amorphous Fe85Ba15 oxynitride with 61% N; ML-r2SCAN+rVV10 (remark: a learned potential made the glass); ΔEf -0.9 eV atom⁻¹
amorphous N49Hf19P18Ca14 oxide; ML-r2SCAN+rVV10 (remark: a learned potential made the glass); ΔEf -2.3 eV atom⁻¹
amorphous CaZrNiB (atomic ratio Ca:Zr:Ni:B = 64:15:5:16); ML-r2SCAN (remark: a learned potential made the glass); ΔEf 0.0 eV atom⁻¹
amorphous Si–B–Zr–Al–O–N (23.2 at.% Si, 12.5 at.% B, 3.7 at.% Zr, 2.1 at.% Al, 24 at.% O and 34.5 at.% N); ML-r2SCAN+rVV10 (remark: a learned potential made the glass); ΔEf -1.8 eV atom⁻¹
amorphous Mo60Fe28Zr7W5; ML-r2SCAN (remark: a learned potential made the glass); ΔEf 0.3 eV atom⁻¹
amorphous Al–Mg–Ba–O (20.6 at.% Al, 16.6 at.% Mg, 7.6 at.% Ba and 55.2 at.% O); ML-r2SCAN+rVV10 (remark: a learned potential made the glass); ΔEf -3.1 eV atom⁻¹
amorphous NiNbYN (atomic ratio Ni:Nb:Y:N = 58:12:6:24); ML-r2SCAN (remark: a learned potential made the glass); ΔEf -0.3 eV atom⁻¹
amorphous Al–Si–B–O–N (23.3 at.% Al, 12.5 at.% Si, 7.3 at.% B, 28.4 at.% O and 28.4 at.% N); ML-r2SCAN+rVV10 (remark: a learned potential made the glass); ΔEf -2.0 eV atom⁻¹